Nb4CoTe4 (space group Pbam) / ML-r2SCAN / Drude plasma frequency 1.6 eV
Ag9Ga6Zn5Ba4 (space group P-4m2) / ML-r2SCAN / bulk resistivity at room temperature 49 μΩ-cm
1L-Bi2Se3/Sb(0001) interface / ML-r2SCAN+rVV10 / unrelaxed interfacial cleavage energy 0.3 J m-2
La2AgGaTe5 (space group Cmc21) / ML-HSE06 / estimated E_g 0.8 eV
IrNi3O6(01-12) surface (space group R-3) / ML-r2SCAN / valence band maximum below the vacuum level 5.6 eV
spinel MoLi2O4 / ML-r2SCANh / estimated E_g 5.4 eV
MgScO(BO3) (space group Pnma), Y on Sc's site / ML-PBE0 (remark: further charges may be stable) / (0/1-) thermodynamic transition level above the valence band edge 6.5 eV
MgTe2 (space group Pa-3), I on Te's site / ML-HSE06 (remark: further charges may be stable) / (1+/0) thermodynamic transition level above the valence band edge 0.5 eV
La4N2S3(010) surface (space group C2/c) / ML-r2SCAN / surface formation energy 0.8 J m-2
La3BeAlS7 (space group P63), Mg on La's site / ML-r2SCAN with HSE06 band edges (remark: further charges may be stable) / (0/1-) thermodynamic transition level above the valence band edge 0.6 eV
Fm-3m Co2MnSi(110) on P42/n Ag4SiO4(101) / ML-r2SCAN+rVV10 with HSE06 band edges (remark: this method failed a lab check) / n-type Schottky barrier height 0.5 eV
RbLa3Pt4B12O2 (space group P-6m2) / ML-r2SCAN / estimated E_g 0.0 eV